Estimated by a model fitted to DFT

Within ML-estimated DFT-HSE06, the (Sb_Ga + O_P) complex in zincblende GaP (space group F-43m) (remark: shallow levels aren't counted) is found to have a (+1/-1) defect level above the top of the valence band of 1.72 eV.

The (Li_Sc + Be_Sc) complex in bixbyite Sc2O3 was studied in ML-predicted DFT-HSE06, where its E_bind for neutral defects (positive if bound) equals 1.44 eV.

Within ML-predicted DFT-HSE06, the (V_O + As_O) complex in monoclinic ZrO2 (remark: shallow levels aren't counted) is found to have a (0/-1) defect level below the bottom of the conduction band of 0.77 eV.

Within estimated DFT-r2SCAN, interstitial Ti diffusion in wurtzite ZnO (q = +3) is found to have a migration barrier of 1.15 eV.

Within ML-DFT-r2SCAN, interstitial Pt diffusion in θ-Al2O3 (q = +1) is found to have a migration barrier of 0.57 eV.

The (Zr_Hf + Si_O) complex in HfO2 (hafnium oxide) (space group Pca21) was studied in ML-DFT-HSE06, where its E_bind for (Si_O-Zr_Hf)′ formed from Si_O′ + Zr_Hf× (positive if bound) equals 0.14 eV.

Within ML-predicted DFT-HSE06, Al on Si's site next to Fe on Si's site in beta-Si3N4 (space group P63/m) is found to have an E_bind for (Al_Si-Fe_Si)′′′ formed from Al_Si′ + Fe_Si′′ (positive if bound) of -1.16 eV.

The (N_i + Bi_Ge) complex in alpha-Ge was studied in ML-estimated DFT-HSE06, where its E_bind for p-type limit, EF = Ev (positive if bound) equals 0.08 eV.

Within ML-predicted DFT-HSE06, the (Re_Hf + La_Si) complex in HfSiO4 (space group I41/amd) (remark: shallow levels aren't counted) is found to have a (-3/-4) defect level below the bottom of the conduction band of 0.36 eV.

Within ML-estimated DFT-r2SCAN, interstitial Br diffusion in garnet Y3Al5O12 (q = +1) is found to have a migration barrier of 1.06 eV.

The (Ni_i + Ga_C) complex in beta-SiC was studied in ML-predicted DFT-HSE06, where its E_bind for (Ga_C-Ni_i)•• formed from Ga_C• + Ni_i• (positive if bound) equals 0.69 eV.

The (Sr_Ga + Mg_Ga) complex in InGaZnO4 (indium gallium zinc oxide) (space group P2/m) (chemically ordered alloy) was studied in ML-estimated DFT-HSE06 (remark: shallow levels aren't counted), where its (0/-1) defect level above the top of the valence band equals 0.82 eV.

The (Si_Ge + Sc_Ge) complex in rutile GeO2 (space group P42/mnm) was studied in ML-estimated DFT-HSE06, where its E_bind for neutral defects (positive if bound) equals 0.26 eV.

Within surrogate DFT-HSE06, the (H_i + Al_Si) complex in α-quartz SiO2 is found to have an E_bind for (Al_Si-H_i)′′ formed from Al_Si′ + H_i′ (positive if bound) of -0.9 eV.

Li on Be's site next to interstitial Ni in wurtzite BeO (space group P63mc) was studied in estimated DFT-HSE06 (remark: shallow levels aren't counted), where its (0/-1) defect level above the top of the valence band equals 5.59 eV.

Within ML-DFT-HSE06, Ga on P's site next to interstitial Mn in zinc-blende InP (space group F-43m) is found to have an E_bind for neutral defects (positive if bound) of 1.54 eV.

Within surrogate DFT-HSE06, the (Ca_Ga + Ag_Ga) complex in hexagonal GaN (remark: shallow levels aren't counted) is found to have a (-2/-3) defect level above the top of the valence band of 2.23 eV.

Within ML-estimated DFT-r2SCAN, interstitial Ga diffusion in diamond-cubic C (q = 0) is found to have a migration barrier of 3.15 eV.

Within estimated DFT-HSE06, the (Hf_In + C_In) complex in cubic In2O3 (remark: shallow levels aren't counted) is found to have a (+2/+1) defect level above the top of the valence band of 2.59 eV.

The (V_B + Ag_B) complex in hexagonal BN was studied in ML-DFT-HSE06, where its E_bind for (Ag_B-V_B)′ formed from Ag_B× + V_B′ (positive if bound) equals 4.18 eV.

The (Co_i + F_O) complex in MgO (magnesium oxide) (space group Fm-3m) was studied in ML-predicted DFT-HSE06, where its E_bind for p-type limit, EF = Ev (positive if bound) equals -1.36 eV.

Within surrogate DFT-HSE06, the (Cu_i + La_Ti) complex in rutile TiO2 (space group P42/mnm) (remark: shallow levels aren't counted) is found to have a (0/-1) defect level above the top of the valence band of 3.19 eV.

Within surrogate DFT-r2SCAN, the Hf–vacancy pair moving on the B sublattice in zincblende BAs (q = 0) is found to have a migration barrier of 3.93 eV.

Within ML-DFT-HSE06, the (S_O + Mg_La) complex in hexagonal La2O3 (space group P-3m1) (remark: shallow levels aren't counted) is found to have a (+5/+3) defect level above the top of the valence band of 1.37 eV.